Surrogate-model predictions

Task: estimate the surrogate HSE06 result for one Se atom in place of a host O atom as a nearest neighbour of one Zn atom in place of a host Sn atom in rutile SnO2 (remark: shallow levels aren't counted).
Answer: 0/-1 charge-state transition energy above the VBM 2.06 eV

Q: What does estimated HSE06 give for interstitial Fe next to interstitial Mn in 4H-SiC (remark: shallow levels aren't counted)?
A: The ε(+2/+1) referenced to the valence band edge is 1.38 eV.

Q: What does surrogate HSE06 give for the As_Al-As_Al complex in α-Al2O3 [R-3c] (remark: shallow levels aren't counted)?
A: The ε(-2/-4) above the valence band maximum is 6.59 eV.

Q: What does ML-estimated HSE06 give for substitutional Sc on the Zr site next to an extra Cl atom between lattice sites in baddeleyite (ZrO2) (remark: shallow levels aren't counted)?
A: The ε(+2/+1) − E_V is 0.54 eV.

Task: estimate the ML-estimated HSE06 result for substitutional germanium on the lanthanum sublattice paired with interstitial lithium in hexagonal La2O3 (remark: shallow levels aren't counted).
Answer: 0/-2 charge-state transition energy above the VBM 4.24 eV

Q: What does estimated HSE06 give for Ge occupying one Si site in the first coordination shell of Li substituting for Si in quartz (SiO2) [P3221] (remark: shallow levels aren't counted)?
A: The -2/-3 charge-state transition energy above the VBM is 4.22 eV.

Task: estimate the ML-predicted HSE06 result for one Be atom in place of a host Hf atom directly beside the Al_Hf substitutional defect in zircon-type HfSiO4 (remark: shallow levels aren't counted).
Answer: thermodynamic 0/-1 level above the valence band 1.13 eV

Q: What does ML-estimated HSE06 give for the Y_La-V_Al complex in rhombohedral LaAlO3 (remark: shallow levels aren't counted)?
A: The location of ε(+1/0) above the valence band edge is 0.73 eV.

Task: estimate the ML-HSE06 result for the Cu-on-W substitution and one Cu atom in place of a host W atom side by side in 2H-WS2 [P63/mmc] (remark: shallow levels aren't counted).
Answer: transition level above valence band (-2/-3) 1.27 eV

Q: What does surrogate HSE06 give for one Ni atom in place of a host Hf atom adjacent to the Hf monovacancy in monoclinic HfO2 [P21/c] (remark: shallow levels aren't counted)?
A: The energy of the -2/-3 transition above the valence band top is 2.29 eV.

Q: What does ML-estimated HSE06 give for Zn at a site normally held by Y directly beside a single Ti atom replacing Y in bixbyite Y2O3 (remark: shallow levels aren't counted)?
A: The +2/+1 ionization level above the VBM is 0.7 eV.

Q: What does estimated HSE06 give for N substituting for O adjacent to substitutional Mg on the Zr site in HfZrO4 [Pc] (an ordered alloy) (remark: shallow levels aren't counted)?
A: The position of the -1/-3 level above the VBM is 2.53 eV.

Q: What does ML-estimated HSE06 give for a complex of Ge on the Al site and a Ni interstitial in wurtzite AlN [P63mc] (remark: shallow levels aren't counted)?
A: The ε(+2/+1) − E_V is 1.79 eV.

Q: What does surrogate HSE06 give for the Ti_Ga substitutional defect with the Mg_In substitutional defect as its nearest neighbour in InGaZnO4 [P2/m] (an ordered alloy) (remark: shallow levels aren't counted)?
A: The location of ε(+1/0) above the valence band edge is 0.15 eV.

Q: What does ML-predicted HSE06 give for the Na_i defect next to substitutional As on the Si site in silicon (remark: shallow levels aren't counted)?
A: The +2/0 level relative to the VBM is 0.87 eV.

Task: estimate the ML-estimated HSE06 result for the nearest-neighbour pair of C occupying one N site and substitutional Mg on the B site in bulk hexagonal BN (remark: shallow levels aren't counted).
Answer: +1/0 thermodynamic level (from VBM) 1.04 eV

Q: What does estimated HSE06 give for the F_O-Ni_i pair in bixbyite In2O3 [Ia-3] (remark: shallow levels aren't counted)?
A: The energy of the +2/+1 transition above the valence band top is 1.93 eV.

Q: What does estimated HSE06 give for a carbon atom occupying an oxygen site paired with phosphorus on the oxygen site in wurtzite ZnO (remark: shallow levels aren't counted)?
A: The transition level above valence band (+2/+1) is 0.96 eV.

Task: estimate the estimated HSE06 result for a nearest-neighbor pair of Nb substituting for Ce and C replacing a Ce atom in ceria (CeO2) [Fm-3m] (remark: shallow levels aren't counted).
Answer: +1/-1 ionization level above the VBM 2.88 eV

Q: What does surrogate HSE06 give for the Mn_B-V_As complex in zinc-blende BAs (remark: shallow levels aren't counted)?
A: The transition level above valence band (0/-1) is 1.02 eV.

Q: What does ML-HSE06 give for the nearest-neighbour pair of one H atom in an interstitial position and Ca on the Mo sublattice in molybdenite (MoS2) [P63/mmc] (remark: shallow levels aren't counted)?
A: The 0/-1 ionization level above the VBM is 0.22 eV.

Q: What does ML-estimated HSE06 give for B on C's site next to interstitial H in C [Fd-3m] (remark: shallow levels aren't counted)?
A: The 0/-1 level relative to the VBM is 3.82 eV.

Q: What does ML-HSE06 give for Sr on Ti's site next to interstitial F in anatase (TiO2) (remark: shallow levels aren't counted)?
A: The transition level for -1/-3 relative to the VBM is 1.74 eV.

Task: estimate the surrogate HSE06 result for a Co_i interstitial beside Mo on the Sr site in tetragonal SrTiO3 (remark: shallow levels aren't counted).
Answer: (+3/+2) level measured from the valence band maximum 2.39 eV

Q: What does ML-predicted HSE06 give for a complex of a Ni_Ge substitution and a K atom at an interstitial site in zinc-blende SiGe (an ordered alloy) (remark: shallow levels aren't counted)?
A: The ε(0/-1) referenced to the valence band edge is 0.54 eV.

Q: What does estimated HSE06 give for the Sn_Sc-Zr_Sc pair in bixbyite Sc2O3 (remark: shallow levels aren't counted)?
A: The transition level above valence band (0/-2) is 5.36 eV.

Q: What does estimated HSE06 give for a complex of substitutional beryllium on the silicon sublattice and a vacancy on the nitrogen site in beta-Si3N4 (remark: shallow levels aren't counted)?
A: The thermodynamic charge transition level (+1/-1) from the valence band is 1.34 eV.

Q: What does ML-predicted HSE06 give for the La_Ge-Sn_Ge pair in rutile GeO2 [P42/mnm] (remark: shallow levels aren't counted)?
A: The E(0/-1) − E_VBM is 0.93 eV.

Task: estimate the ML-HSE06 result for a vacancy of N next to interstitial Cl in wurtzite GaN [P63mc] (remark: shallow levels aren't counted).
Answer: transition level above valence band (+2/+1) 1.65 eV

Task: estimate the surrogate HSE06 result for Nb on the In site next to Re on the Ga site in In0.5Ga0.5As, with In and Ga in alternate (001) planes (the real alloy is mostly random) (remark: shallow levels aren't counted).
Answer: +1/0 thermodynamic level (from VBM) 0.37 eV

Task: estimate the estimated HSE06 result for substitutional La on the Ga site as a nearest neighbour of O substituting for As in ZB GaAs (remark: shallow levels aren't counted).
Answer: transition level for +1/-1 relative to the VBM 0.89 eV

Q: What does ML-predicted HSE06 give for a complex of Cd replacing a Cu atom and an extra, interstitial Ni atom in cuprite (Cu2O) (remark: shallow levels aren't counted)?
A: The transition level above valence band (+1/0) is 1.45 eV.